Estimates for ideal, clean interfaces

[ML-estimated r²SCAN+rVV10] I4̄ Zr₃Te (110) on Fm3̄m barium oxide (100) (remark: this method failed a lab check: work of separation): work of interfacial separation = 1.73 J/m^2
[ML-estimated r²SCAN+rVV10] P4/mmm MnGa (001) on Fm3̄m silver (110): work of interfacial separation = 2.63 J/m^2
[ML-estimated r²SCAN+rVV10] I4/mcm pentatungsten trisilicide (101) on Pm3̄m TiIr₃ (111): work of interfacial separation = 5.16 J/m^2
[ML-estimated r²SCAN+rVV10] P6₃22 nickel nitride (112̄1) on P6̄m2 LiPd (101̄1): work of interfacial separation = 3.25 J/m^2